Approximate values from a learned model for known or invented materials (not simulated directly).

With ML-r²SCAN+rVV10, we obtain for Fm-3m LiBr(100) on I4/mmm OsAl2(001) (remark: this method failed a lab check) a work of separation of 0.49 J/m².
Calculations on MnPbTeO6 (P321) with ML-r²SCAN+U yield a bulk modulus of 120 GPa.
With ML-r²SCAN, we obtain for TiRu3 (I4/mmm) a resistivity at 300 K of 28.7 μΩ cm.
Calculations on the S_Si–Si_S double antisite in silicon disulfide (SiS2) (I-42d) (charge: 0) with ML-r²SCAN yield an energy to exchange two nearby atoms of 6.76 eV.
Calculations on Al0.52Mg0.32Si0.16O1.42 glass with ML-r²SCAN (remark: a learned potential made the glass) yield a formation energy of -3.02 eV/atom.
With ML-r²SCAN, we obtain for Ag2TePdSe2F18 (Fm-3m) a shear modulus of 6.7 GPa.
With ML-r²SCAN, we obtain for amorphous Fe55Ti31Zr14 oxide (remark: a learned potential made the glass) a static dielectric constant of 21.3.
Calculations on Zn0.57Ga0.24Si0.14Ge0.05O1.31 glass with ML-r²SCAN+rVV10 (remark: a learned potential made the glass) yield a formation energy of -1.94 eV/atom.